Surrogate-model predictions

With ML-estimated HSE06, we obtain for Cd on Zr's site next to Ge on Zr's site in monoclinic ZrO2 [P21/c] (remark: shallow levels aren't counted) a transition level above valence band (-1/-2) of 1.33 eV.
Calculations on Ba on W's site next to a vacancy of S in 2H-WS2 [P63/mmc] with ML-predicted HSE06 (remark: shallow levels aren't counted) yield a transition level above valence band (0/-1) of 0.75 eV.
Calculations on Re on Ga's site next to interstitial F in wurtzite GaN [P63mc] with ML-estimated HSE06 (remark: shallow levels aren't counted) yield a transition level above valence band (+1/0) of 1.97 eV.
With ML-HSE06, we obtain for Au on Si's site next to Li on C's site in 4H-SiC [P63mc] (remark: shallow levels aren't counted) a transition level above valence band (0/-1) of 1.51 eV.
With estimated HSE06, we obtain for As on Al's site next to Sn on Al's site in wurtzite AlN [P63mc] (remark: shallow levels aren't counted) a transition level above valence band (+3/+1) of 2.51 eV.
Calculations on the P(Zn)-V(Se) associate in cubic zinc monoselenide with ML-predicted HSE06 (remark: shallow levels aren't counted) yield a transition level above valence band (+3/+1) of 0.7 eV.
Calculations on the Se(O)-Zn(Ga) associate in beta-gallia with estimated HSE06 (remark: shallow levels aren't counted) yield a transition level above valence band (+3/+1) of 1.38 eV.
Calculations on the S(Si)-Na(i) associate in diamond cubic elemental silicon with ML-predicted HSE06 (remark: shallow levels aren't counted) yield a transition level above valence band (+2/+1) of 0.09 eV.
Calculations on the As(Hf)-Cu(i) associate in o-hafnium dioxide [Pca21] with ML-predicted HSE06 (remark: shallow levels aren't counted) yield a transition level above valence band (0/-2) of 4.54 eV.
With ML-estimated HSE06, we obtain for the Re(Zr)-K(i) associate in hafnium zirconate (HfZrO4) [Pc] (ordered alloy phase) (remark: shallow levels aren't counted) a transition level above valence band (-2/-3) of 5.32 eV.
Calculations on the N(C)-Fe(i) associate in diamond (carbon) with estimated HSE06 (remark: shallow levels aren't counted) yield a transition level above valence band (+2/+1) of 0.69 eV.
Calculations on the Zn(Ti)-K(i) associate in anatase (titanium(IV) oxide) with estimated HSE06 (remark: shallow levels aren't counted) yield a transition level above valence band (+1/-1) of 1.05 eV.
Calculations on the C(Y)-Li(i) associate in bixbyite yttrium(III) oxide with ML-HSE06 (remark: shallow levels aren't counted) yield a transition level above valence band (-2/-3) of 4.9 eV.
Calculations on the Be(i)-Na(i) associate in wurtzite beryllium monoxide [P63mc] with surrogate HSE06 (remark: shallow levels aren't counted) yield a transition level above valence band (+1/-1) of 7.12 eV.
Calculations on the Y(Si)-Zr(Si) associate in disilicon dinitride oxide (Si2N2O) [Cmc21] with ML-predicted HSE06 (remark: shallow levels aren't counted) yield a transition level above valence band (-1/-2) of 6.14 eV.
Calculations on I on Si's site next to Si on Ge's site in zinc-blende SiGe [F-43m] (an ordered alloy) with ML-predicted HSE06 (remark: shallow levels aren't counted) yield a transition level above valence band (+3/+1) of 0.08 eV.
With estimated HSE06, we obtain for the Ag(La)-Zr(La) associate in rhombohedral lanthanum aluminum oxide (remark: shallow levels aren't counted) a transition level above valence band (+1/0) of 0.65 eV.
Calculations on As on O's site next to C on O's site in Cu2O [Pn-3m] with ML-predicted HSE06 (remark: shallow levels aren't counted) yield a transition level above valence band (-1/-2) of 1.69 eV.
With ML-predicted HSE06, we obtain for the P(Ge)-Te(Ge) associate in diamond-cubic germanium (remark: shallow levels aren't counted) a transition level above valence band (+2/+1) of 0.15 eV.
Calculations on Ni on Al's site next to a vacancy of Al in theta-Al2O3 [C2/m] with ML-predicted HSE06 (remark: shallow levels aren't counted) yield a transition level above valence band (-2/-3) of 2.52 eV.
Calculations on Be on Si's site next to interstitial Li in alpha-quartz SiO2 [P3221] with ML-predicted HSE06 (remark: shallow levels aren't counted) yield a transition level above valence band (+1/0) of 0.83 eV.
With ML-HSE06, we obtain for the As(Mg)-V(O) associate in magnesium monoxide (MgO) [Fm-3m] (remark: shallow levels aren't counted) a transition level above valence band (-1/-2) of 6.33 eV.
With ML-estimated HSE06, we obtain for the Ba(B)-V(B) associate in h-boron nitride (remark: shallow levels aren't counted) a transition level above valence band (0/-1) of 2.44 eV.
With surrogate HSE06, we obtain for Cd on In's site next to Na on In's site in zinc-blende InP [F-43m] (remark: shallow levels aren't counted) a transition level above valence band (-1/-2) of 0.52 eV.